In place of calculations or measurements, all entries below give a machine-learned model's estimate of what the named method would yield. Some random noise has been added.

Property: relaxed work of adhesion; system: the Sn(100)/MoN(0001) (δ-MoN structure) stack with 7.0 atoms/nm² of Mn between the layers (remark: this method has passed no lab check, and failed one on pairs that react); ML-predicted r2SCAN+rVV10 value: 2.16 J/m2.
As for the Hf(0001)/Mo-ended Mo3Si(110) (A15 structure) stack with 3.0 atoms/nm² of O between the layers (remark: this method has passed no lab check, and failed one on pairs that react), the work of separation (relaxed, with the impurity staying on whichever surface gives the lower energy) with ML-predicted r2SCAN+rVV10 comes out at 3.5 J/m².
At the ML-predicted HSE06 level, the neutral-pair binding energy for Al on the Si sublattice immediately neighbouring N on a host lattice site in silicon is 2.17 eV.
For substitutional N on the Ge site at the interface of Ge(001) with an overlayer of W (remark: an idealized interface), the dopant segregation energy (positive if the dopant prefers the semiconductor interior to every interface site) at the ML-predicted r2SCAN level of theory is -3.0 eV.
Modelling the Nb_i defect as a nearest neighbour of C occupying one O site in rutile TiO2 (remark: all defects neutral) with ML-predicted HSE06, one finds that the defect-defect binding energy is 3.5 eV.
Using ML-predicted r2SCAN+rVV10, we find that the relaxed adhesion energy (work per area to split the interface, minimized over which surface keeps the impurity) for the interface between Nb(110) and HfO2(-111) (baddeleyite structure) containing 5.7e14 Cr atoms per square centimetre (remark: this method failed a lab check: a work of adhesion's change between two substrates) is 1.7 J/m2.
In this work, the work of separation after relaxation for Rh(111) on Ta-ended TaN(0001) (tungsten carbide structure) with 3.8 P atoms per square nanometre trapped beneath the film (remark: not checked against measurements) at the ML-predicted r2SCAN level is about 4.81 J/m².
